Formula  Space group  Theory  Result
Mg$_8$Cd$_4$Zn$_4$SeS$_{15}$  Cm  ML-r²SCANh  ΔH$_f$ -1.3 eV/atom
MgRh$_2$Se$_2$I$_2$  R-3m  ML-DFT-HSE06  predicted energy gap 1.3 eV